## La$_2$ZnMnO$_6$ (C2/m, No. 12)
ML-r²SCAN+U results
B: 170 GPa

## Sr$_5$Zn$_4$Al (P4/mmm, No. 123)
ML-DFT-r2SCAN results
B: 29 GPa